Neural-network predictions for known or invented materials (not simulated directly)

According to ML-r2SCAN+rVV10, AgTe$_{2}$Se (I4/mmm, No. 139) has a heat of formation of 0.00 eV per atom.
According to ML-r2SCAN+U, MnHf$_{4}$(PO$_{4}$)$_{6}$ (R$\bar{3}$, No. 148) (at 300 K) has a lattice thermal conductivity without isotope scattering of 1.34 W/(m K).
According to ML-DFT-r2SCAN, ordered ZnSe$_{0.75}$Te$_{0.25}$ (P$\bar{4}$3m, No. 215) has an electronic part of the relative permittivity (ε$_{el}$) of 6.79.
At the ML-DFT-r2SCAN level, Lu$_{3}$O$_{2}$F$_{5}$ (Pnma, No. 62) shows an effective mass (holes) of 3.5 m₀.